Estimated by a model fitted to DFT

[ML-predicted r²SCAN+rVV10] trigonal Cs2PtC2(10-10)/cubic Cu3NbS4(100): work of separation = 0.75 J/m²
[ML-predicted r²SCAN+rVV10] orthorhombic TlI(010)/tetragonal SnO2(100): work of separation = 0.42 J/m²
[ML-predicted r²SCAN+rVV10] orthorhombic Ti9Se2(010)/rhombohedral BaGeF6(10-10) (remark: this method failed a lab check: work of separation): work of separation = 0.86 J/m²
[ML-predicted r²SCAN+rVV10] orthorhombic RuB2(001)/trigonal SiO2(10-11) (remark: this method failed a lab check: work of separation): work of separation = 2.14 J/m²
[ML-predicted r²SCAN+rVV10] C2/m Ta2Te3(20-1) on Pm-3n Mo3Ge(110): work of separation = 1.69 J/m²
[ML-predicted r²SCAN+rVV10] hexagonal Mg(0001)/cubic V3Sn(111): work of separation = 2.26 J/m²
[ML-predicted r²SCAN+rVV10] tetragonal TiAlN2(001) [rock salt (100)]/chalcopyrite CuInTe2(001) (remark: this method failed a lab check: work of separation): work of separation = 1.26 J/m²
[ML-predicted r²SCAN+rVV10] hexagonal Zr5Ge3(10-10)/oP10-CrB4(101): work of separation = 3.78 J/m²
[ML-predicted r²SCAN+rVV10] Mg(0001) on HfSi2(101) (C49 structure) (remark: this method has passed no lab check, and failed one on pairs that react): work of separation = 1.79 J/m²
[ML-predicted r²SCAN+rVV10] tetragonal MnIr(112)/monoclinic Ni3Sn4(001): work of separation = 3.18 J/m²
[ML-predicted r²SCAN+rVV10] tetragonal Hf3Ge2(100)/cubic SrHg(100): work of separation = 1.93 J/m²
[ML-predicted r²SCAN+rVV10] CuPd(110)–B-type pentoxide-type Ta2O5(100) interface (remark: this method failed a lab check: a work of adhesion's change between two substrates): work of separation = 1.08 J/m²
[ML-predicted r²SCAN+rVV10] I4/mcm Hf2Si(001) on R-3m MgAl2Se4(0001) (remark: this method failed a lab check: work of separation): work of separation = 0.93 J/m²
[ML-predicted r²SCAN+rVV10] CuPd(110)–ruthenium diboride-type RuB2(110) interface (remark: this method has passed no lab check, and failed one on pairs that react): work of separation = 3.68 J/m²
[ML-predicted r²SCAN+rVV10] scheelite-type SrZnF4(001)/rock-salt TbN(100): work of separation = 1.05 J/m²
[ML-predicted r²SCAN+rVV10] CsCl-type YbIn(111)/cubic ZrN(100): work of separation = 1.66 J/m²
[ML-predicted r²SCAN+rVV10] tetragonal FePt(001)/cubic Cu3Au(111): work of separation = 3.4 J/m²
[ML-predicted r²SCAN+rVV10] monoclinic Ni5Ge3(100)/rutile RuO2(100): work of separation = 2.39 J/m²
[ML-predicted r²SCAN+rVV10] cubic Nb3Ge(111)/orthorhombic SrV2O6(100) (remark: this method failed a lab check: work of separation): work of separation = 1.97 J/m²
[ML-predicted r²SCAN+rVV10] orthorhombic LaRh(010)/hexagonal Zr5Ge3(10-10): work of separation = 2.46 J/m²
[ML-predicted r²SCAN+rVV10] Fd-3m Gd2Sn2O7(110) on I4/mcm Ba3SiO5(112): work of separation = 0.94 J/m²
[ML-predicted r²SCAN+rVV10] monoclinic TaAs2(10-1)/cubic Sc3InN(100): work of separation = 2.51 J/m²
[ML-predicted r²SCAN+rVV10] rhombohedral NaInSe2(01-12)/orthorhombic Ba2ZnBi2(011): work of separation = 0.83 J/m²
[ML-predicted r²SCAN+rVV10] β-Ba2TiO4(001)/rhombohedral NaLuS2(10-14): work of separation = 1.08 J/m²
[ML-predicted r²SCAN+rVV10] I4/mmm WSi2(101) on Fm-3m NiSi2(110): work of separation = 2.52 J/m²
[ML-predicted r²SCAN+rVV10] cubic BaNbO3(100)/rock-salt ThP(100): work of separation = 2.36 J/m²
[ML-predicted r²SCAN+rVV10] fcc Rh(110)/tetragonal HgCdTe2(100) [zincblende (110)] (remark: this method failed a lab check: work of separation): work of separation = 2.39 J/m²
[ML-predicted r²SCAN+rVV10] hexagonal Be(0001)/trigonal HfS2(0001) (remark: this method failed a lab check: work of separation): work of separation = 0.36 J/m²
[ML-predicted r²SCAN+rVV10] CuAu(101)–Sr-terminated orthorhombic perovskite-type SrSnO3(010) interface (remark: this method failed a lab check: a work of adhesion's change between two substrates): work of separation = 0.84 J/m²
[ML-predicted r²SCAN+rVV10] Fm-3m LaS(100) on I-42d AgGaS2(101) (remark: this method failed a lab check: work of separation): work of separation = 1.52 J/m²
[ML-predicted r²SCAN+rVV10] RuAl(110)–Al2O3(01−12) (corundum type) interface (remark: this method failed a lab check: a work of adhesion's change between two substrates): work of separation = 1.5 J/m²
[ML-predicted r²SCAN+rVV10] R-3m B13C2(0001) on I4/mmm Ba2ZrO4(001) (remark: this method failed a lab check: work of separation): work of separation = 1.09 J/m²